| Formula | Symmetry | Functional | Ferromagnetic stabilization energy relative to the lowest competing magnetic order [meV per magnetic atom] |
|---|---|---|---|
| Nb4V6Ir3Ru2 | P1 | ML-r²SCAN | -2 |